Machine-learning estimates, not calculations

- Re(0001)/Al-terminated 211 MAX-structured V2AlC(0001): surrogate r2SCAN+rVV10 (remark: this method has passed no lab check, and failed one on pairs that react) work of separation 4.3 J/m²
- Fm-3m ZrC(100) on P21212 Pd7Se4(110): surrogate r2SCAN+rVV10 work of separation 2 J/m²